Crystal & Symmetry & Functional & Enthalpy of formation [eV per atom] \\
\hline
monoclinic CsCoScF₆ & C2/m & ML-r2SCAN+U & -3.41 \\
trigonal Sr₂TiGa₄Sn₅ & P3̄m1 & ML-r²SCAN & -0.31 \\
Cu(HHfO3)2 & C2/m & ML-r2SCAN+rVV10 & -2.38 \\
orthorhombic Gd₃Hg₅ & Cmcm & ML-r²SCAN & -0.52 \\
Ni3Cu5Te & C2/m & ML-GGA-PBEsol & 0.00 \\
tetragonal Nd₂MgSe₃ & I4/mmm & ML-r²SCAN & -1.83 \\
Ca4Sn3ZrN8 & R-3m & ML-r²SCAN & -0.89 \\
orthorhombic Ti₁₂CrGe₃ & Pmmm & ML-r²SCAN & -0.32 \\